Machine-learning estimates, not calculations

| Formula | Symmetry | Case | Method | Remark | Result |
|---|---|---|---|---|---|
| cubic Sc2O3 | - | complex of Fe incorporated on the Sc sublattice and Zr incorporated on the Sc sublattice | ML-predicted DFT-HSE06 | - | association energy (Fe_{Sc}⁻¹ + Zr_{Sc}⁰ -> (Fe_{Sc}-Zr_{Sc})⁻¹, energy released on pairing) 0.54 eV |
| baddeleyite (ZrO2) | - | complex of C incorporated on the O sublattice and S incorporated on the O sublattice | ML-estimated DFT-HSE06 | - | association energy (C_{O}⁻² + S_{O}⁰ -> (C_{O}-S_{O})⁻², energy released on pairing) 0.15 eV |
| 3C-SiC | F-43m | Ge on Si's site next to interstitial Mn | ML-predicted DFT-HSE06 | - | association energy (Fermi energy at mid-gap, energy released on pairing) -0.03 eV |
| zinc-blende Si0.5Ge0.5 | - | complex of Cr incorporated on the Si sublattice and Hf incorporated on the Si sublattice, atomically ordered alloy | ML-DFT-HSE06 | shallow levels aren't counted | acceptor ionization energy (0/−1) 0.87 eV |
| Si | - | complex of a Pt substitutional and Cl in an interstitial position | ML-DFT-HSE06 | - | association energy (neutral defects, energy released on pairing) 1.46 eV |
| tetragonal GeO2 | - | complex of Li incorporated on the Ge sublattice and Si incorporated on the Ge sublattice | estimated DFT-HSE06 | - | association energy (Li_{Ge}⁻² + Si_{Ge}⁰ -> (Li_{Ge}-Si_{Ge})⁻², energy released on pairing) 0.32 eV |
| monoclinic Ga2O3 | - | complex of In incorporated on the Ga sublattice and Cu in an interstitial position | estimated DFT-HSE06 | - | association energy (In_{Ga}⁰ + Cu_{i}⁺² -> (In_{Ga}-Cu_{i})⁺², energy released on pairing) -0.03 eV |
| bixbyite In2O3 | Ia-3, no. 206 | complex of As incorporated on the O sublattice and Ga incorporated on the In sublattice | ML-estimated DFT-HSE06 | shallow levels aren't counted | (+5/+3) level relative to the valence band maximum 1.1 eV |
| m-HfO2 | - | complex of C incorporated on the O sublattice and Mo incorporated on the Hf sublattice | ML-predicted DFT-HSE06 | - | association energy (Fermi energy at the conduction band edge, energy released on pairing) -0.42 eV |
| zircon-type HfSiO4 | - | complex of Cu incorporated on the Si sublattice and Na incorporated on the Hf sublattice | ML-estimated DFT-HSE06 | - | association energy (Cu_{Si}⁻¹ + Na_{Hf}⁻¹ -> (Cu_{Si}-Na_{Hf})⁻², energy released on pairing) 0.79 eV |
| AlN | - | complex of Li in an interstitial position and the N self-interstitial | ML-DFT-HSE06 | - | association energy (Li_{i}⁺¹ + N_{i}⁰ -> (Li_{i}-N_{i})⁺¹, energy released on pairing) 0.54 eV |
| 2H-WSe2 | - | complex of O incorporated on the Se sublattice and Na in an interstitial position | ML-estimated DFT-HSE06 | - | association energy (O_{Se}⁰ + Na_{i}⁺¹ -> (O_{Se}-Na_{i})⁺¹, energy released on pairing) 0.03 eV |
| AlAs | - | complex of S incorporated on the As sublattice and vanadium in an interstitial position | ML-predicted DFT-HSE06 | - | association energy (S_{As}⁺¹ + vanadium_{i}⁺¹ -> (S_{As}-vanadium_{i})⁺², energy released on pairing) -0.27 eV |
| alpha-Al2O3 | R-3c, no. 167 | complex of Fe incorporated on the Al sublattice and Lu incorporated on the Al sublattice | ML-DFT-HSE06 | - | association energy (neutral defects, energy released on pairing) 0.16 eV |
| GaN | - | complex of O incorporated on the N sublattice and Ti incorporated on the Ga sublattice | ML-predicted DFT-HSE06 | - | association energy (Fermi energy at the valence band edge, energy released on pairing) -0.59 eV |
| hexagonal La2O3 | P-3m1, no. 164 | complex of N incorporated on the O sublattice and N incorporated on the O sublattice | ML-DFT-HSE06 | shallow levels aren't counted | (+3/+2) level relative to the valence band maximum 2.37 eV |
| cubic ZrN | Fm-3m, no. 225 | Zr-vacancy-assisted migration of Zr-site In, rock-salt | ML-predicted DFT-r2SCAN | - | migration barrier 3.86 eV |
| 2H-MoS2 | P63/mmc | O on S's site next to interstitial Be | ML-DFT-HSE06 | - | association energy (neutral defects, energy released on pairing) 0.39 eV |
| β-Si3N4 | - | complex of Sn incorporated on the Si sublattice and Fe in an interstitial position | ML-predicted DFT-HSE06 | - | association energy (neutral defects, energy released on pairing) 0.43 eV |
| trigonal SiO2 | P3_221, no. 154 | interstitial vanadium diffusion, α-quartz, 3+ charge state | surrogate DFT-r2SCAN | - | migration barrier 0.65 eV |
| HfZrO4 | Pc | Al on Hf's site next to interstitial Cr, an ordered alloy | estimated DFT-HSE06 | - | association energy (neutral defects, energy released on pairing) 3.72 eV |
| rhombohedral LaAlO3 | R-3c, no. 167 | N_{i} diffusion, rhombohedral, 1+ charge state | estimated DFT-r2SCAN | - | migration barrier 1.9 eV |
| 2H-WS2 | P63/mmc | Na on W's site next to O on S's site | surrogate DFT-HSE06 | - | association energy (Na_{W}⁻² + O_{S}⁰ -> (Na_{W}-O_{S})⁻², energy released on pairing) 0.98 eV |
| cubic C | Fd-3m, no. 227 | Br_{i} diffusion, diamond-cubic, 3+ charge state | estimated DFT-r2SCAN | - | migration barrier 5.1 eV |